# Properties predicted by machine learning for materials that may not exist (not first-principles results)

We ran ML-r2SCAN+rVV10 and r2SCAN on monoclinic RbBiCS$_4$ (space group P2$_1$/c) and found that its polaron binding energy E$_p$ (holes) is 99 meV.

When monoclinic Bi$_2$MoSe$_4$S (space group C2) is calculated with ML-r2SCAN+rVV10 and r2SCAN, the polaron binding energy E$_p$ (holes) is 12.6 meV.

When orthorhombic CaYCuTe$_2$Se (space group Cmcm) is calculated with ML-r2SCAN+rVV10 and r2SCAN, the polaron binding energy E$_p$ (holes) is 23.0 meV.

When monoclinic Ag$_2$CuAlO$_4$ (space group C2/m) is calculated with ML-r2SCAN+rVV10 and r2SCAN, the polaron binding energy E$_p$ (holes) is 36 meV.

We ran ML-r2SCAN+rVV10 and r2SCAN on monoclinic CsGaP$_7$Pt$_5$ (space group P2$_1$) and found that its polaron binding energy E$_p$ (holes) is 7.6 meV.

When K4NpS5 (space group I4/m) is calculated with ML-r2SCAN+rVV10 and r2SCAN, the polaron binding energy E$_p$ (holes) is 135 meV.

When Y2Te7Pd7Se21O3 (space group P21/m) is calculated with ML-r2SCAN+rVV10 and r2SCAN, the polaron binding energy E$_p$ (holes) is 12.8 meV.

We ran ML-r2SCAN+rVV10 and r2SCAN on cubic Sr$_2$AuSb (space group Fm$\bar{3}$m) and found that its polaron binding energy E$_p$ (holes) is 3.8 meV.

We ran ML-r²SCAN on monoclinic Al$_3$InAg$_4$Te$_4$O$_4$ (space group P2$_1$/c) and found that its polaron binding energy E$_p$ (holes) is 37 meV.

When monoclinic Ba$_2$LaSbO$_6$ (space group C2/m) is calculated with ML-r²SCAN, the polaron binding energy E$_p$ (holes) is 297 meV.

We ran ML-r²SCAN on layered trirutile LiNbMoO$_6$ and found that its polaron binding energy E$_p$ (holes) is 312 meV.

We ran ML-r2SCAN+rVV10 and r2SCAN on RaCaMgSb2 (space group Cmc21) and found that its polaron binding energy E$_p$ (holes) is 16.0 meV.